1. orthorhombic Ba<sub>2</sub>Y(CO<sub>3</sub>)<sub>2</sub>F<sub>3</sub> (Pbcn), zirconium incorporated on the yttrium sublattice: ML-DD-RSH-CAM (remark: further charges may be stable) (−1/0) defect level above the top of the valence band 8.41 eV